Estimates from a network trained on simulations

Crystal	Symmetry	Case	Theory	Remark	Result
NpSi3PSe3S8	P-1	-	ML-HSE06	-	high-frequency dielectric constant 4.8
monolayer Bi₂Te₃ on a Ru(0001) electrode	-	-	ML-r2SCAN+rVV10	-	work of adhesion W_adh for rigid separation 1.9 J/m^2
YMg₂VN₄	Pmn2₁	missing vanadium atom (Va_V)	ML-DD-RSH-CAM	further charges may be stable	E(0/+) - E_VBM 2.8 eV
layered perovskite KLaTiO₄	-	titanium vacancy (v_Ti) diffusion, ion charge: 2, path: the easiest	ML-r2SCAN on a learned potential's paths	-	migration barrier 2.1 eV
hexagonal Dy(0001)/cubic YH₂(111) stack	-	-	ML-r2SCAN+rVV10	this method failed a lab check	work per unit area to separate the interface into two free surfaces 1.8 J/m^2
Zn₃AlSe	Pm3̄m	neutral missing selenium atom (v_Se), Se-rich	ML-PBEsol	-	defect formation energy 1.7 eV
chromium metal	Im3̄m	ruthenium dissolved at low concentration	ML-r²SCAN	-	solution enthalpy referenced to the pure solute element 0.4 eV
Au₂SiTe₃	Imm2	-	ML-r2SCAN+rVV10	-	estimated bandgap energy 0.0 eV
Cs₂KGaSbAs₂	C2/m	potassium-on-antimony antisite defect (K_Sb), in the growth regime where the defect forms most readily	ML-r2SCAN with HSE06 band edges	further charges may be stable	formation energy for EF in the middle of the band gap 1.3 eV
La₅Rh₄Zn	P4/mmm	-	ML-r²SCAN	-	estimated bandgap energy 0.0 eV
Fe₇₇Ta₁₇C₆ glass	-	-	ML-r²SCAN	a learned potential made the glass	mass density (ρ) 9.9 g/cm³
Ba₃ZrSb₁₂O₁₆	P1	-	ML-HSE06	-	estimated bandgap energy 0.5 eV
Na₃Ce₂InS₆	P6₃mc	-	ML-HSE06	-	high-frequency dielectric constant 4.7
trigonal BaZnO₂(011̄2) on hexagonal YSF(101̄0)	-	-	ML-r2SCAN+rVV10 with HSE06 band edges	-	Ev(film) - Ev(substrate) -0.6 eV
LaLuF₆	P321	-	ML-r²SCAN	-	estimated bandgap energy 6.8 eV
monolayer SnSe on a Sn(101) electrode	-	-	ML-r2SCAN+rVV10	-	work of adhesion W_adh for rigid separation 0.5 J/m^2